Estimates, from a fitted model

Columns: ML-estimated band gap [electronvolts]; ML-estimated bulk modulus B [GPa]; ML-estimated highest phonon frequency [cm-1]
MgKAsS4: 2.68, 21.1, 451
BaCdGeSe4: 2.55, 30.3, 297
AsAuO2: 2.23, 39.3, 764
Gd2SeS2: 2.64, 68, 283
ScHSe2: 1.70, 33.5, 1531
Ga4SnSe6.72S0.28: 2.50, 33.2, 327
Lu0.3Tb0.7VO4: 3.55, 132, 896
AsPNi: 0.52, 121, 423
ZnIn2SrO5: 3.20, 131, 667
Rb2Si3Te3O16: 3.97, 72, 1037
Bi2Mg2Sr (P-3m1, #164): 0.43, 36.3, 224
Pr2Ba3B4CO14: 5.53, 79, 1553
CrSeH (Pmmn, #59): 1.60, 31.4, 1614
ZnNd2BaSe5 (I4/mcm, #140): 2.01, 54, 245
Ag2Se0.25S0.75O4: 3.33, 60, 1117
BaNi0.9Pd0.1F4: 3.75, 57, 537